Machine-learning estimates, not calculations

{"formula": "quartz-type GeO2", "case": "Sr at a site normally held by Ge with a single Ge vacancy as its nearest neighbour", "xc": "ML-predicted HSE06", "remark": "shallow levels aren't counted", "transition level for -3/-4 relative to the VBM [eV]": 5.09}
{"formula": "wurtzite GaN", "case": "C_Ga-Zr_Ga pair", "xc": "ML-estimated HSE06", "remark": "shallow levels aren't counted", "ε(+2/+1) − E_V [eV]": 2.67}
{"formula": "periclase (MgO)", "case": "Nb in place of one Mg atom paired with a Mn interstitial", "xc": "ML-predicted HSE06", "remark": "shallow levels aren't counted", "ε(+2/+1) − E_V [eV]": 4.1}
{"formula": "α-Al2O3", "case": "Sr substituting for Al paired with a Ti atom occupying an Al site", "xc": "ML-estimated HSE06", "remark": "shallow levels aren't counted", "thermodynamic charge transition level (+1/0) from the valence band [eV]": 0.78}
{"formula": "4H-SiC", "case": "F on C's site next to interstitial Li", "xc": "ML-estimated HSE06", "remark": "shallow levels aren't counted", "ε(+2/+1) − E_V [eV]": 2.01}
{"formula": "wurtzite AlN", "sg": "P63mc", "case": "Al atom occupying a N site next to Ge at an Al site", "xc": "ML-HSE06", "remark": "shallow levels aren't counted", "ε(+1/0) − E_V [eV]": 3.26}
{"formula": "α-quartz SiO2", "case": "Hf replacing a Si atom paired with substitutional Li on the Si sublattice", "xc": "estimated HSE06", "remark": "shallow levels aren't counted", "0/-1 charge-state transition energy above the VBM [eV]": 2.1}
{"formula": "β-Si3N4", "case": "Li on Si's site next to Zr on Si's site", "xc": "estimated HSE06", "remark": "shallow levels aren't counted", "-2/-3 level relative to the VBM [eV]": 2.52}
{"formula": "wurtzite BeO", "case": "Li-on-Be substitution adjacent to the Ti_Be substitutional defect", "xc": "ML-HSE06", "remark": "shallow levels aren't counted", "thermodynamic +1/0 level above the valence band [eV]": 4.6}
{"formula": "rutile TiO2", "case": "Sc_Ti-Li_i pair", "xc": "ML-predicted HSE06", "remark": "shallow levels aren't counted", "E(+2/0) − E_VBM [eV]": 0.3}
{"formula": "monoclinic ZrO2", "sg": "P21/c", "case": "F_O-P_Zr complex", "xc": "ML-estimated HSE06", "remark": "shallow levels aren't counted", "ε(-2/-4) referenced to the valence band edge [eV]": 5.06}
{"formula": "HfSiO4", "sg": "I41/amd", "case": "Zn substituting for Hf and an empty Si lattice site on neighbouring sites", "xc": "estimated HSE06", "remark": "shallow levels aren't counted", "ε(+1/0) above the valence band maximum [eV]": 0.24}
{"formula": "diamond", "case": "F_i defect directly beside the Te_C substitutional defect", "xc": "ML-estimated HSE06", "remark": "shallow levels aren't counted", "ε(+1/0) above the valence band maximum [eV]": 3.88}
{"formula": "o-HfO2", "sg": "Pca21", "case": "one Ca atom in place of a host Hf atom adjacent to one Fe atom in place of a host Hf atom", "xc": "ML-estimated HSE06", "remark": "shallow levels aren't counted", "position of the -1/-2 level above the VBM [eV]": 1.4}
{"formula": "zinc-blende ZnS", "case": "complex of a W_Zn substitution and an extra, interstitial Li atom", "xc": "surrogate HSE06", "remark": "shallow levels aren't counted", "ε(0/-1) above the valence band maximum [eV]": 2.66}
{"formula": "hexagonal BN", "case": "complex of a Ta_B substitution and a N atom at an interstitial site", "xc": "ML-HSE06", "remark": "shallow levels aren't counted", "0/-1 charge-state transition energy above the VBM [eV]": 3.17}
{"formula": "zircon (ZrSiO4)", "case": "nearest-neighbor pair of a N interstitial and a Zn_Si substitution", "xc": "ML-HSE06", "remark": "shallow levels aren't counted", "-3/-4 level relative to the VBM [eV]": 5.67}
{"formula": "bulk 2H-WS2", "case": "nearest-neighbor pair of Si on the W site and B on the W site", "xc": "surrogate HSE06", "remark": "shallow levels aren't counted", "position of the -2/-3 level above the VBM [eV]": 1.08}
{"formula": "diamond cubic Si", "sg": "Fd-3m", "case": "one Na atom in an interstitial position paired with interstitial Mn at nearest-neighbour distance", "xc": "ML-estimated HSE06", "remark": "shallow levels aren't counted", "location of ε(+1/0) above the valence band edge [eV]": 1.06}
{"formula": "InGaZnO4", "sg": "P2/m", "case": "Mg on Ga's site next to P on In's site, an ordered alloy", "xc": "ML-HSE06", "remark": "shallow levels aren't counted", "ε(+2/+1) referenced to the valence band edge [eV]": 0.01}
{"formula": "bulk 2H-WSe2", "case": "first-neighbour pair formed by the Re_W substitutional defect and the Re-on-W substitution", "xc": "surrogate HSE06", "remark": "shallow levels aren't counted", "transition level above valence band (+2/+1) [eV]": 0.49}
{"formula": "ceria (CeO2)", "sg": "Fm-3m", "case": "nearest-neighbour pair of Zn at a site normally held by Ce and a single Mg atom replacing Ce", "xc": "estimated HSE06", "remark": "shallow levels aren't counted", "energy of the -2/-4 transition above the valence band top [eV]": 1.56}
{"formula": "zinc-blende ZnSe", "case": "S_Se substitutional defect adjacent to the H interstitial", "xc": "estimated HSE06", "remark": "shallow levels aren't counted", "E(+1/-1) − E_VBM [eV]": 1.78}
{"formula": "rhombohedral LaAlO3", "sg": "R-3c", "case": "nearest-neighbor pair of an extra, interstitial K atom and Hf replacing a La atom", "xc": "estimated HSE06", "remark": "shallow levels aren't counted", "transition level for +2/+1 relative to the VBM [eV]": 4.7}